Estimates for ideal, clean interfaces

{"formula": "Fm3̄m argon(100) deposited on P3̄m1 samarium oxysulfide (0001)", "xc": "ML-predicted r2SCAN+rVV10", "work of interfacial separation [J/m^2]": 0.2}
{"formula": "Cmcm sodium tetrafluoroaluminate (010) deposited on Pnnm osmium diantimonide (110)", "xc": "ML-predicted r2SCAN+rVV10", "work of interfacial separation [J/m^2]": 0.3}
{"formula": "P4/mmm NbIr(100) deposited on P6/mmm NdGa₂(0001)", "xc": "ML-predicted r2SCAN+rVV10", "work of interfacial separation [J/m^2]": 4.3}
{"formula": "Pm3̄m TmTl(111) deposited on P6/mmm tantalum diboride (101̄2)", "xc": "ML-predicted r2SCAN+rVV10", "work of interfacial separation [J/m^2]": 3}
{"formula": "Pmc2₁ InGaN₂(100) [wurtzite (11-20)] deposited on I4̄2m copper zinc germanium selenide (001)", "xc": "ML-predicted r2SCAN+rVV10", "work of interfacial separation [J/m^2]": 1.4}
{"formula": "Pm3̄m rubidium calcium fluoride (110) deposited on R3̄m RbDyO₂(101̄4)", "xc": "ML-predicted r2SCAN+rVV10", "work of interfacial separation [J/m^2]": 0.7}
{"formula": "Fm3̄m germanium telluride (100) deposited on Pnnm osmium diphosphide (101)", "xc": "ML-predicted r2SCAN+rVV10", "work of interfacial separation [J/m^2]": 1.7}
{"formula": "Pmc2₁ AlGaN₂(100) [wurtzite (11-20)] deposited on P4₂/mnm germanium dioxide (100)", "xc": "ML-predicted r2SCAN+rVV10", "work of interfacial separation [J/m^2]": 1}
{"formula": "P3̄1m ditantalum nitride (112̄1̄) deposited on Fm3̄m lead(100)", "xc": "ML-predicted r2SCAN+rVV10", "work of interfacial separation [J/m^2]": 1.9}
{"formula": "potassium(110)/Mo-terminated strontium molybdate(IV) (001)", "xc": "ML-predicted r2SCAN+rVV10", "remark": "this method has passed no lab check, and failed one on pairs that react", "work of separation (WoS) [J/m^2]": 0.8}
{"formula": "Pm3̄m niobium monoxide (100) deposited on I4̄2d silver indium telluride (001)", "xc": "ML-predicted r2SCAN+rVV10", "remark": "this method failed a lab check: work of separation", "work of interfacial separation [J/m^2]": 2.1}
{"formula": "P63/mmc Cr2AlC(0001) on Pnma PdSi(101)", "xc": "ML-predicted r2SCAN+rVV10", "work of interfacial separation [J/m^2]": 3.9}
{"formula": "Pnma SrCaGe(101) deposited on Pnnm osmium diphosphide (001)", "xc": "ML-predicted r2SCAN+rVV10", "work of interfacial separation [J/m^2]": 2.3}
{"formula": "P4/mmm PdHg(110) on Cmcm YSi(111)", "xc": "ML-predicted r2SCAN+rVV10", "work of interfacial separation [J/m^2]": 2.1}
{"formula": "Fm3̄m dirhodium phosphide (111) deposited on Pm3̄m LiTl(110)", "xc": "ML-predicted r2SCAN+rVV10", "work of interfacial separation [J/m^2]": 2.1}
{"formula": "P6̄m2 tungsten carbide (101̄0) deposited on P4/mmm TaRu(101)", "xc": "ML-predicted r2SCAN+rVV10", "work of interfacial separation [J/m^2]": 5.2}
{"formula": "Pnma Ru2Si(010) on Fm-3m PbSe(100)", "xc": "ML-predicted r2SCAN+rVV10", "remark": "this method failed a lab check: work of separation", "work of interfacial separation [J/m^2]": 1.6}
{"formula": "Pnma dicobalt silicide (100) deposited on F4̄3m lithium zinc nitride (110)", "xc": "ML-predicted r2SCAN+rVV10", "remark": "this method failed a lab check: work of separation", "work of interfacial separation [J/m^2]": 3}
{"formula": "R-3m RbYS2(0001) on P4/nmm NdOCl(001)", "xc": "ML-predicted r2SCAN+rVV10", "work of interfacial separation [J/m^2]": 0.2}
{"formula": "P6₃/mmc zirconium(0001) deposited on I4/mcm dizirconium silicide (001)", "xc": "ML-predicted r2SCAN+rVV10", "work of interfacial separation [J/m^2]": 3.5}
{"formula": "Fm3̄m scandium monosulfide (100) deposited on Fd3̄m LaNi₂(100)", "xc": "ML-predicted r2SCAN+rVV10", "work of interfacial separation [J/m^2]": 1.8}
{"formula": "Pm3̄m CuAu₃(110) deposited on Fd3̄m lanthanum zirconate (110)", "xc": "ML-predicted r2SCAN+rVV10", "remark": "this method failed a lab check: work of separation", "work of interfacial separation [J/m^2]": 1}
{"formula": "ruthenium aluminide (110)/rhodium silicide (110)", "xc": "ML-predicted r2SCAN+rVV10", "remark": "this method has passed no lab check, and failed one on pairs that react", "work of separation (WoS) [J/m^2]": 3.6}
{"formula": "Cmc2₁ HfGeTe₄(010) deposited on I4̄2d zinc tin phosphide (110)", "xc": "ML-predicted r2SCAN+rVV10", "work of interfacial separation [J/m^2]": 0.4}
{"formula": "Fm3̄m silver(111) deposited on Fm3̄m scandium monoselenide (100)", "xc": "ML-predicted r2SCAN+rVV10", "work of interfacial separation [J/m^2]": 1.1}
{"formula": "P4/mmm titanium aluminide (101) deposited on Pm3̄m cobalt aluminide (110)", "xc": "ML-predicted r2SCAN+rVV10", "work of interfacial separation [J/m^2]": 3.9}
{"formula": "Pm3̄m TaIr₃(100) deposited on Im3̄m tantalum(111)", "xc": "ML-predicted r2SCAN+rVV10", "work of interfacial separation [J/m^2]": 5.7}
{"formula": "P4₂/mnm iridium oxide (110) deposited on P4₂/mnm zinc fluoride (100)", "xc": "ML-predicted r2SCAN+rVV10", "remark": "this method failed a lab check: work of separation", "work of interfacial separation [J/m^2]": 0.9}
{"formula": "R3̄m bismuth(011̄5) deposited on F4̄3m zinc selenide (110)", "xc": "ML-predicted r2SCAN+rVV10", "remark": "this method failed a lab check: work of separation", "work of interfacial separation [J/m^2]": 0.3}
{"formula": "Pm3̄m TbMg(100) deposited on Pnma calcium titanate (001)", "xc": "ML-predicted r2SCAN+rVV10", "remark": "this method failed a lab check: work of separation", "work of interfacial separation [J/m^2]": 2.2}
{"formula": "I4/mmm TiAl3(001) on Pnma NiSi(111)", "xc": "ML-predicted r2SCAN+rVV10", "work of interfacial separation [J/m^2]": 3.7}
{"formula": "I4₁md niobium arsenide (001) deposited on P6₃/mmc holmium(101̄0)", "xc": "ML-predicted r2SCAN+rVV10", "work of interfacial separation [J/m^2]": 3.5}